Estimated by a model fitted to DFT

surrogate r2SCAN+rVV10 gives rhombohedral Y₂C(0001) covered by cubic RhSi(111) a W_sep of 3.4 J/m2.